Estimates for ideal, clean interfaces

Calculations on a WC(10-10)/LaCd(110) junction with ML-estimated r2SCAN+rVV10 yield an ideal work of separation of 3.24 J m-2.